Surrogate-model predictions

ML-predicted r2SCAN+rVV10 predicts that orthorhombic Y3TaO7(100) on top of γ-Sr2GeSe4(010) has a separation work of 1.32 J/m^2.
ML-predicted r2SCAN+rVV10 predicts that monoclinic NbAs2(20-1) on top of hexagonal PtSb(10-10) has a separation work of 1.23 J/m^2.
ML-predicted r2SCAN+rVV10 gives hexagonal SrPd5(10-10) on top of hexagonal LaBr3(10-10) (remark: this method failed a lab check: work of separation) a separation work of 0.65 J/m^2.
ML-predicted r2SCAN+rVV10 predicts that fcc Pt(100) on top of tetragonal AgLaOS(001) (remark: this method failed a lab check: work of separation) has a separation work of 2.3 J/m^2.
ML-predicted r2SCAN+rVV10 predicts that hexagonal Zr(0001) on top of hexagonal BaAgSb(0001) (remark: this method failed a lab check: work of separation) has a separation work of 0.72 J/m^2.
ML-predicted r2SCAN+rVV10 gives hexagonal NbN(10-10) on top of cubic ScAs(100) a separation work of 0.95 J/m^2.
ML-predicted r2SCAN+rVV10 gives cubic BaO(100) on top of tetragonal ZnSnP2(110) a separation work of 0.78 J/m^2.
ML-predicted r2SCAN+rVV10 gives Pm-3n W(111) on Pm-3n V3Sb(111) a separation work of 6.23 J/m^2.
ML-predicted r2SCAN+rVV10 gives R-3m PtCoO2(0001) on P63/mmc MnAs(10-11) a separation work of 4.22 J/m^2.
ML-predicted r2SCAN+rVV10 gives the Na(110)/C-ended Ti3AlC(001) interface (remark: this method has passed no lab check, and failed one on pairs that react) an ideal work of separation (W_sep) of 0.94 J/m^2.
ML-predicted r2SCAN+rVV10 gives B2 VTc(111) on top of hcp Os(0001) a separation work of 5.4 J/m^2.
ML-predicted r2SCAN+rVV10 predicts that RuAl(110) on MoC(10−11) (tungsten carbide structure) (remark: this method has passed no lab check, and failed one on pairs that react) has an ideal work of separation (W_sep) of 3.95 J/m^2.
ML-predicted r2SCAN+rVV10 predicts that cubic CoSi2(110) on top of rhombohedral GeTe(11-20) (remark: this method failed a lab check: work of separation) has a separation work of 1.43 J/m^2.
ML-predicted r2SCAN+rVV10 predicts that anti-ThCr2Si2-type Gd2BiO2(001) on top of tetragonal ZrO2(100) (remark: this method failed a lab check: work of separation) has a separation work of 2.01 J/m^2.
ML-predicted r2SCAN+rVV10 gives cubic YMg(100) on top of tetragonal CuMnAs(001) a separation work of 3 J/m^2.
ML-predicted r2SCAN+rVV10 gives the Ni(001)/BaF2(111) interface (remark: this method failed a lab check: a work of adhesion's change between two substrates) an ideal work of separation (W_sep) of 0.67 J/m^2.
ML-predicted r2SCAN+rVV10 gives the CuAu(101)/KCl(110) interface (remark: this method failed a lab check: a work of adhesion's change between two substrates) an ideal work of separation (W_sep) of 0.49 J/m^2.
ML-predicted r2SCAN+rVV10 gives Im-3m W(100) on Pnma YF3(010) (remark: this method failed a lab check: work of separation) a separation work of 0.94 J/m^2.
ML-predicted r2SCAN+rVV10 predicts that spinel ZnAl2S4(110) on top of orthorhombic P2O5(100) has a separation work of 0.28 J/m^2.
ML-predicted r2SCAN+rVV10 gives Pm-3m LaPb3(110) on Pnma Ni2Ge(100) a separation work of 1.98 J/m^2.
ML-predicted r2SCAN+rVV10 gives Pm-3m TmMg(100) on P6/mmm YbSi2(10-11) a separation work of 2.47 J/m^2.
ML-predicted r2SCAN+rVV10 predicts that P42/mnm IrO2(100) on P63mc ZnO(10-10) (remark: this method failed a lab check: work of separation) has a separation work of 1.16 J/m^2.
ML-predicted r2SCAN+rVV10 predicts that CuAu(101) on Ga2O3(100) (β-gallia structure) (remark: this method failed a lab check: a work of adhesion's change between two substrates) has an ideal work of separation (W_sep) of 0.81 J/m^2.
ML-predicted r2SCAN+rVV10 gives trigonal TiSe2(0001) on top of cubic CoSi2(111) a separation work of 0.57 J/m^2.
ML-predicted r2SCAN+rVV10 gives hexagonal Ti2InN(0001) on top of monoclinic Al2Ge2O7(11-1) (remark: this method failed a lab check: work of separation) a separation work of 2.94 J/m^2.
ML-predicted r2SCAN+rVV10 predicts that Pbca PdSe2(001) on Fm-3m NaCl(110) has a separation work of 0.25 J/m^2.
ML-predicted r2SCAN+rVV10 predicts that Pnma ZrGe(001) on P63/mcm Sc5Ge3(0001) has a separation work of 2.47 J/m^2.
ML-predicted r2SCAN+rVV10 gives antifluorite Rh2P(100) on top of tetragonal MnAl(001) a separation work of 5.64 J/m^2.
ML-predicted r2SCAN+rVV10 predicts that cubic RbI(100) on top of orthorhombic BiInO3(110) has a separation work of 0.39 J/m^2.
ML-predicted r2SCAN+rVV10 predicts that trigonal TiTe2(0001) on top of rhombohedral Pd20Te7(11-20) has a separation work of 0.93 J/m^2.
ML-predicted r2SCAN+rVV10 gives Fd-3m YIr2(111) on F-43m CdTe(111)A (remark: this method failed a lab check: work of separation) a separation work of 2.19 J/m^2.
ML-predicted r2SCAN+rVV10 gives Fm-3m Au(111) on P4/mmm Sr2Nb5O9(001) a separation work of 1.63 J/m^2.